These calculated values have been blurred a little, so none is exact

{"compound": "bixbyite In2O3", "system": "Al at a site normally held by In adjacent to one C atom in place of a host O atom", "method": "approximate HSE06", "binding energy when E_F lies at the conduction band's bottom [eV]": 0.68}
{"compound": "zinc-blende AlAs", "space_group": "F-43m", "system": "O replacing an As atom paired with a vacant Al site", "method": "approximate HSE06", "transition level above valence band (+1/0) [eV]": 0.36}
{"compound": "monoclinic ZrO2", "system": "Cl at a site normally held by O and H at an interstitial site on neighbouring sites", "method": "approximate HSE06", "transition level above valence band (0/-1) [eV]": 4.77}
{"compound": "HfZrO4", "space_group": "Pc", "system": "one Sr atom in place of a host Hf atom adjacent to Sr at a site normally held by Hf, an ordered alloy", "method": "approximate HSE06", "remark": "Sr_Hf–Sr_Hf(-4) can rearrange into a lower defect", "energy lowering upon pairing, Sr_Hf(-2) + Sr_Hf(-2) → Sr_Hf–Sr_Hf(-4) [eV]": -0.82}
{"compound": "monoclinic HfO2", "space_group": "P21/c", "system": "Li atom at an interstitial site beside a Ca_Hf substitution", "method": "approximate HSE06", "remark": "at or just beyond a band edge in HSE06", "location of ε(-1/-2) above the valence band edge [eV]": 5.95}
{"compound": "monoclinic Ga2O3", "system": "Zn on the Ga site beside substitutional Cl on the O sublattice", "method": "approximate HSE06", "energy lowering upon pairing, Cl_O(+1) + Zn_Ga(+1) → Cl_O–Zn_Ga(+2) [eV]": 0.09}
{"compound": "zinc-blende GaAs", "space_group": "F-43m", "system": "substitutional In on the Ga site as a nearest neighbour of Mg occupying one Ga site", "method": "approximate HSE06", "fixed-charge binding energy (q = -1) [eV]": 0.36}
{"compound": "SnO2", "system": "As_i with charge +3, rutile", "method": "approximate r2SCAN", "remark": "r2SCAN's barrier changed by -0.36 eV from the smaller supercell to the larger, so it may not be converged in the cell's size", "migration barrier (in all three dimensions) [eV]": 1.22}
{"compound": "wurtzite GaN", "system": "complex of P on the N site and a missing Ga atom", "method": "approximate HSE06", "remark": "P_N–v_Ga can rearrange into a lower defect", "ε(-1/-2) above the valence band maximum [eV]": 2.47}
{"compound": "hexagonal La2O3", "space_group": "P-3m1", "system": "nearest-neighbour pair of Hf at a site normally held by La and N at a site normally held by O", "method": "approximate HSE06", "remark": "a level of Hf_La–N_O(-1) may be missing; a level of Hf_La(0) may be missing", "binding energy of the -1 complex [eV]": 0.19}
{"compound": "α-quartz SiO2", "space_group": "P3221", "system": "N substituting for O immediately neighbouring B occupying one Si site", "method": "approximate HSE06", "+1/0 level relative to the VBM [eV]": 2.23}
{"compound": "cubic diamond (C)", "system": "one As atom in place of a host C atom as a nearest neighbour of Mg substituting for C", "method": "approximate HSE06", "binding energy for all-neutral constituents [eV]": 5.52}